Task: estimate the ML-r²SCAN+rVV10 result for C12H8CoP2O6 (space group C2/c).
Answer: electron effective mass for density of states calculations 9.6 m_0